# Learned estimates of DFT results for real and hypothetical materials (not first-principles results)

We ran ML-r²SCAN+rVV10 on trigonal LiGeSbS$_{3}$ [P3m1, #156] and found that its shear modulus is 26.1 GPa.
We ran ML-r²SCAN on cubic LiAu$_{4}$Sn$_{7}$(100) surface [P$\bar{4}$3m, #215] and found that its vacuum work function is 4.32 eV.